These calculated values have been blurred a little, so none is exact

monoclinic HfO2 [P21/c], Ba on Hf's site next to interstitial Cu; approximate hybrid DFT (HSE06); transition level above valence band (0/-1) 3.14 eV